# Learned estimates of DFT results for real and hypothetical materials (not calculations)

- AlN–Al0.6875In0.3125Sb heterointerface (substrate: GaSb(001)): ML-HSE06 + SOC (remark: this method failed a lab check) barrier height for electrons going from AlN to In0.3125Al0.6875Sb 0.11 eV
- Ga0.6875In0.3125As–In0.25Al0.5625Ga0.1875As heterointerface (substrate: In0.375Al0.625As(001)): ML-HSE06 + SOC (remark: this method failed a lab check) barrier height for electrons going from In0.3125Ga0.6875As to In0.25Al0.5625Ga0.1875As 0.61 eV
- AlAs0.375Sb0.625/In0.75Al0.25As0.875Sb0.125 on InP(001): ML-HSE06 + SOC (remark: this method failed a lab check) barrier height for electrons going from AlAs0.375Sb0.625 to In0.75Al0.25As0.875Sb0.125 -0.74 eV
- Hg0.25Mg0.75Se/Zn0.8125Mg0.1875Se on Zn0.75Cd0.25Se(001): ML-HSE06 + SOC (remark: this method failed a lab check) barrier height for electrons going from Hg0.25Mg0.75Se to Zn0.8125Mg0.1875Se 0.45 eV
- Al0.125Ga0.875As/AlAs0.4375P0.375Sb0.1875 on InP(110): ML-HSE06 + SOC (remark: this method failed a lab check) barrier height for electrons going from Al0.125Ga0.875As to AlAs0.4375P0.375Sb0.1875 0.44 eV
- Zn0.75Cd0.25O–AlN heterointerface (substrate: Cd0.25Zn0.75O(10−10)): ML-HSE06 + SOC (remark: this method failed a lab check) barrier height for electrons going from Cd0.25Zn0.75O to AlN 1.72 eV
- In0.375Al0.625Sb/GaAs0.5Sb0.5 on In0.0625Ga0.9375As(110): ML-HSE06 + SOC (remark: this method failed a lab check) barrier height for electrons going from In0.375Al0.625Sb to GaAs0.5Sb0.5 0.32 eV
- InP0.6875As0.3125–AlSb0.5As0.5 heterointerface (substrate: In0.875Al0.125As(001)): ML-HSE06 + SOC (remark: this method failed a lab check) barrier height for electrons going from InAs0.3125P0.6875 to AlAs0.5Sb0.5 0.75 eV